Surrogate-model predictions

Formula & Symmetry & Case & Method & Remark & Result \\
\hline
MgO & Fm-3m & barium substituting for magnesium next to bromine at an oxygen site & ML-estimated HSE06 & shallow levels aren't counted & charge transition level (+2/+1) below the conduction band minimum 6.09 eV \\
crystalline InGaZnO4, with Ga and Zn ordered in rows & - & nearest-neighbor pair of substitutional P on the O sublattice and B replacing a Ga atom & ML-estimated HSE06 & shallow levels aren't counted & transition level below conduction band (+5/+3) 1.8 eV \\
α-quartz SiO2 & - & 1NN complex of one Si atom in place of a host O atom with one Cu atom in an interstitial position & ML-predicted HSE06 & shallow levels aren't counted & CBM-referenced depth of ε(0/-1) 2.8 eV \\
HfO2 & Pca21 & Te on O's site next to interstitial vanadium (V, which isn't a vacancy) & ML-DFT-HSE06 & shallow levels aren't counted & (+3/+2) thermodynamic transition level below the conduction band edge 3.43 eV \\
diamond cubic Si & Fd-3m & complex of O substituting for Si and one Co atom in an interstitial position at nearest-neighbour separation & ML-HSE06 & shallow levels aren't counted & transition level below conduction band (0/-1) 0.16 eV \\
monoclinic ZrO2 & - & extra H atom between lattice sites and the Fe interstitial side by side & estimated HSE06 & shallow levels aren't counted & charge transition level (+2/+1) below the conduction band minimum 1.92 eV \\
rutile TiO2 & - & Ag on Ti's site next to interstitial K & ML-predicted HSE06 & shallow levels aren't counted & E_C − ε(+2/+1) 3.14 eV \\
Hf0.5Zr0.5O2 in hafnia's polar orthorhombic form, with Hf and Zr in alternate (001) planes & - & Ga_Zr-S_O complex & surrogate HSE06 & shallow levels aren't counted & depth of the +7/+5 level below the CBM 4.91 eV \\
h-BN & - & Be on B's site next to Se on N's site & ML-HSE06 & shallow levels aren't counted & +1/0 thermodynamic level below the CBM 5.22 eV \\
4H-SiC & - & O_C-Pd_Si complex & estimated HSE06 & shallow levels aren't counted & distance of the 0/-1 level below the conduction band 0.26 eV \\
c-BAs & - & C on B's site next to Hf on B's site & estimated HSE06 & shallow levels aren't counted & E_C − ε(+1/0) 0.79 eV \\
hafnon (HfSiO4) & - & single Ni interstitial in the first coordination shell of Ta occupying one Hf site & ML-predicted HSE06 & shallow levels aren't counted & depth of the +4/+3 level below the CBM 7.02 eV \\
germanium & - & complex of substitutional palladium on the germanium sublattice and a Si_Ge substitution & ML-estimated HSE06 & shallow levels aren't counted & 0/-1 transition level relative to the CBM (downward) 0.31 eV \\
wurtzite ZnO & P63mc & complex of the Sn-on-Zn substitution and Re on the Zn sublattice at nearest-neighbour separation & estimated HSE06 & shallow levels aren't counted & energy of the +3/+2 transition below the conduction band bottom 0.85 eV \\
zinc-blende SiGe & F-43m & Ga_Si-Cr_i pair, an ordered alloy & ML-predicted HSE06 & shallow levels aren't counted & energy of the +1/0 transition below the conduction band bottom 0.66 eV \\
2H-AlN & - & nearest-neighbor pair of a Mn_i interstitial and magnesium in place of one aluminum atom & ML-predicted HSE06 & shallow levels aren't counted & 0/-1 transition level relative to the CBM (downward) 1.71 eV \\
bixbyite Y2O3 & - & Al on Y's site next to Sr on Y's site & estimated HSE06 & shallow levels aren't counted & distance of the +1/0 level below the conduction band 4.63 eV \\
diamond & - & Cr_i interstitial next to a K atom at an interstitial site & ML-predicted HSE06 & shallow levels aren't counted & +3/+2 level below the conduction band minimum 4.58 eV \\
wurtzite GaN & - & vacant nitrogen site next to an extra, interstitial chromium atom & estimated HSE06 & shallow levels aren't counted & E_C − ε(+3/+2) 2.35 eV \\
α-Al2O3 & - & complex of Ca occupying one Al site and Zn occupying one Al site at nearest-neighbour separation & surrogate HSE06 & shallow levels aren't counted & E_C − ε(0/-1) 6.93 eV \\
2H-WS2 & - & S at an interstitial site in the first coordination shell of Ga occupying one W site & ML-estimated HSE06 & shallow levels aren't counted & depth of the -1/-2 level below the CBM 0.91 eV \\
zinc-blende AlAs & F-43m & single Sr atom replacing Al and the As monovacancy on neighbouring sites & ML-estimated HSE06 & shallow levels aren't counted & +2/0 thermodynamic level below the CBM 1.48 eV \\
zinc-blende InP & - & Ba_In-P_In pair & ML-predicted HSE06 & shallow levels aren't counted & +1/0 transition level relative to the CBM (downward) 0.06 eV \\